Au2Ca5Pd [Pbam]
functional: ML-r²SCAN
estimated band gap: 0.0 eV

CHB [P4/nmm]
functional: ML-r²SCAN
formation energy: -0.1 eV/atom

Sc3In/GaAs(100) interface
functional: ML-r²SCAN with HSE06 band edges
remark: this method failed a lab check
Schottky barrier height for electrons: 0.3 eV

P-3m1 BaMg2P2(0001) on P-4m2 AlInP2(100) [zincblende (110)]
functional: ML-r²SCAN+rVV10 with HSE06 band edges
valence band discontinuity ΔE_v (positive if higher in the film): -0.2 eV